Estimated by a model fitted to DFT

Task: estimate the surrogate r2SCAN+rVV10 result for Sn(100) on NaF(001) (rock salt structure) (remark: this method failed a lab check: a work of adhesion's change between two substrates).
Answer: work of interfacial separation per unit area 0.25 J m-2

Q: What does surrogate r2SCAN+rVV10 give for orthorhombic ZrGe2(010) on B2 YAg(100)?
A: The interface separation energy is 3.29 J m-2.